MgGa2At8 (space group C2/m) | ML-r2SCAN+rVV10 | zero point energy: 16.4 meV/atom
orthorhombic SrTeS₃ (space group Pna2₁) | ML-r2SCAN+rVV10 | vibrational free energy (100 K): 24.3 meV/atom
cubic Rh₂Au₂O₇ (space group Fd3̄m) | ML-r²SCAN | interband ε2 (1.25 eV): 8.7
SiS (space group Cmc21) | ML-r²SCAN | cohesive energy: 4.28 eV/atom